B50C2Mg (P-42m), vanadium-for-magnesium substitution by ML-r2SCAN with HSE06 band edges (remark: further charges may be stable) -> (+/0) charge transition level above the VBM 1.04 eV
CuGa5Pd6 (P2/m) by ML-r2SCAN meta-GGA -> ρ(300 K) 12.1 μΩ·cm
non-crystalline (HfO2)0.59(TiO2)0.26(ZrO2)0.15 by ML-r2SCAN+rVV10 (remark: a learned potential made the glass) -> density 7.56 g cm⁻³
Cmc21 Rb2Se3(010) on P-421m BaSe3(100) by ML-r2SCAN+rVV10 with HSE06 band edges -> valence band step from BaSe3 to Rb2Se3 0.19 eV
Ag(AsF6)F (Imma) by ML-r2SCAN meta-GGA -> hole effective mass m_p* 4.0 mₑ
La4SeSCl8 (P21212), at 300 K by ML-r2SCAN meta-GGA -> lattice thermal conductivity κ_pure of isotopically pure material 0.83 W/m-K
ordered CuInSe1.5S0.5 (C2), fluorine-for-selenium substitution, optimal growth conditions for forming the defect by ML-r2SCAN with HSE06 band edges (remark: further charges may be stable) -> formation energy for E_F in the middle of the band gap 0.96 eV
tetragonal HgI2 (001) on a cubic LaS (100) substrate by ML-r2SCAN+rVV10 (remark: this method failed a lab check) -> work of separation 1.25 J/m²